Calculated results with some random noise added

wurtzite GaN, Mn at a Ga site beside As in place of one N atom by approximate HSE06 => energy released by the reaction As_N(0) + Mn_Ga(0) → As_N–Mn_Ga(0) 0.82 eV
4H-SiC, Ga on the Si site next to a S_C substitution by approximate HSE06 => binding energy with the Fermi level at the valence band's top 1.31 eV
monoclinic HfO2, nearest-neighbour configuration of Si at a site normally held by Hf and Ti at a site normally held by Hf by approximate HSE06 => association energy for Si_Hf(0) + Ti_Hf(-1) → Si_Hf–Ti_Hf(-1) 0.45 eV